Sc on an amorphous ZrO2 substrate by ML-r²SCAN (remark: a learned potential made the glass; this method failed a lab check) → effective metal work function 3.6 eV